# Surrogate-model predictions (not first-principles results)

Q: What does ML-r²SCAN+rVV10 give for monoclinic Ca12InC18H4 (space group C2/m, no. 12)?
A: The energy of formation is -0.30 eV/atom.